Estimated by a model fitted to DFT

{"compound": "TiSi2", "space_group": "Fddd", "system": "migration of interstitial O, C54", "method": "surrogate r2SCAN", "migration energy [eV]": 1.15}